Surrogate-model predictions

1. film of LaMg3(100) on NaNO3(10-11): ML-r2SCAN+rVV10 (remark: this method failed a lab check: work of separation) interface separation energy 0.85 J/m2
2. film of LuRh2(110) on Ru(10-11): ML-r2SCAN+rVV10 interface separation energy 4.47 J/m2
3. Ca(001) deposited on W2C(111): ML-r2SCAN+rVV10 (remark: this method has passed no lab check, and failed one on pairs that react) work of interfacial separation per unit area 2.4 J/m2
4. film of PtSe2(0001) on Mo2GaC(0001): ML-r2SCAN+rVV10 interface separation energy 2.3 J/m2
5. film of PrH2(111) on Ag2GeS3(100): ML-r2SCAN+rVV10 (remark: this method failed a lab check: work of separation) interface separation energy 1.33 J/m2
6. film of K(110) on PtCoO2(0001): ML-r2SCAN+rVV10 interface separation energy 2.78 J/m2
7. P4/nmm ZrSiS(001) on P63/mmc Nb2GaC(0001): ML-r2SCAN+rVV10 interface separation energy 2.75 J/m2
8. film of Ti2C(100) on TaN(11-20) [P-62m]: ML-r2SCAN+rVV10 interface separation energy 3.15 J/m2
9. film of CoGe2(110) on Ge(110): ML-r2SCAN+rVV10 (remark: this method failed a lab check: work of separation) interface separation energy 2.14 J/m2
10. P63/mmc Zr2N2S(0001) on P-3m1 ZrS2(0001): ML-r2SCAN+rVV10 interface separation energy 0.73 J/m2
11. P63/mmc Tc(10-10) on I4/mmm MoSi2(101): ML-r2SCAN+rVV10 interface separation energy 4.95 J/m2
12. film of KN3(001) on KCl(100): ML-r2SCAN+rVV10 interface separation energy 0.29 J/m2
13. film of Ni3Si(100) on NbSb2(001): ML-r2SCAN+rVV10 interface separation energy 3.98 J/m2
14. Ibam Ba2ZnSb2(011) on R-3m Ba2NF(0001): ML-r2SCAN+rVV10 interface separation energy 0.75 J/m2
15. film of MgSiAs2(110) on PaOBr3(10-1): ML-r2SCAN+rVV10 interface separation energy 0.4 J/m2
16. P42/mnm MoO2(100) on Fm-3m Ca(100): ML-r2SCAN+rVV10 interface separation energy 2.73 J/m2
17. film of Ru5Si3(110) on MgGeP2(110): ML-r2SCAN+rVV10 (remark: this method failed a lab check: work of separation) interface separation energy 2.99 J/m2
18. Na(110) deposited on SnO2(100): ML-r2SCAN+rVV10 (remark: this method failed a lab check: a work of adhesion's change between two substrates) work of interfacial separation per unit area 1.56 J/m2
19. Pm-3m HfRu(100) on P21/c Co2Al9(101): ML-r2SCAN+rVV10 interface separation energy 5 J/m2
20. Fm-3m YSb(100) on R-3m KPrS2(10-14): ML-r2SCAN+rVV10 (remark: this method failed a lab check: work of separation) interface separation energy 0.93 J/m2
21. I-42d ZnSnAs2(101) on F-43m InAs(110): ML-r2SCAN+rVV10 interface separation energy 0.83 J/m2
22. Li(110) deposited on MoO2(−101): ML-r2SCAN+rVV10 (remark: this method has passed no lab check, and failed one on pairs that react) work of interfacial separation per unit area 2.45 J/m2
23. film of Sr2Nb5O9(001) on tetragonal YSi2(001): ML-r2SCAN+rVV10 interface separation energy 1.54 J/m2
24. Im-3m Nb(110) on P21/c La2Si2O7(011): ML-r2SCAN+rVV10 (remark: this method failed a lab check: work of separation) interface separation energy 1.33 J/m2